crystal; space group; method; formation energy [eV/atom]
La4V2Co3Pd6Rh; C2/m; ML-r2SCAN meta-GGA; -0.45
orthorhombic MnCrSe; Pnma, orthorhombic; ML-r²SCAN+rVV10; -0.37